# Approximate values from a learned model for real and hypothetical materials (not calculations)

| Formula | Functional | Specific interface energy γi [J m⁻²] |
|---|---|---|
| NiP on AlGaN2(10-10) | ML-r2SCAN meta-GGA | 1.72 |
| SiGe(110)–Ag3Sn interface | ML-r2SCAN meta-GGA | 0.77 |
| CdSe(0001)–HfNi2Ga interface | ML-r2SCAN meta-GGA | -0.10 |
| AlN(000-1)–ScNi2Ga interface | ML-r2SCAN meta-GGA | 1.27 |
| c-BN(001)–IrO2 interface | ML-r2SCAN meta-GGA | -1.76 |
| AlGaN2(10-10)–ZrAs interface | ML-r2SCAN meta-GGA | 0.71 |
| AlGaAs2(001)–YB12 interface | ML-r2SCAN meta-GGA | 1.55 |
| Ta2Ni on AlP(001) | ML-r2SCAN meta-GGA | 0.78 |
| CdS(10-10)–LaC2 interface | ML-r2SCAN meta-GGA | -1.33 |
| AlGaN2(000-1)–HfGe2 interface | ML-r2SCAN meta-GGA | 0.54 |
| InAlAs2(110)–Ni2Si interface | ML-r2SCAN meta-GGA | 1.39 |
| GaP(110)–TiB2 interface | ML-r2SCAN meta-GGA | 1.88 |